Surrogate-model predictions (not simulated directly).

Formula; Functional; Remark; WF_eff [eV]
InTa electrode on ZrO2, with 7 interfacial O atoms per nm²; ML-DFT (r2SCAN); "a learned potential made the glass; this method failed a lab check"; 4.28
largely disordered Hf3Ni on amorphous Al2O3 with 2 O/nm² between them; ML-DFT (r2SCAN); "a learned potential made the glass; this method failed a lab check"; 3.64
largely disordered Au3V on amorphous ZrO2 with 4.5 O/nm² between them; ML-DFT (r2SCAN); "a learned potential made the glass; this method failed a lab check"; 5.10
Be electrode on SiO2; ML-DFT (r2SCAN); "a learned potential made the glass; this method failed a lab check"; 3.82
crystalline WZrN2 electrode on Al2O3; ML-DFT (r2SCAN); "a learned potential made the glass; this method failed a lab check"; 4.50
largely disordered V3In electrode on Al2O3; ML-DFT (r2SCAN); "a learned potential made the glass; this method failed a lab check"; 3.89
crystalline W3AlN4 on amorphous Al2O3 with 4.5 O/nm² between them; ML-DFT (r2SCAN); "a learned potential made the glass; this method failed a lab check"; 4.66
Ti3Ga on amorphous HfO2; ML-DFT (r2SCAN); "a learned potential made the glass; this method failed a lab check"; 3.60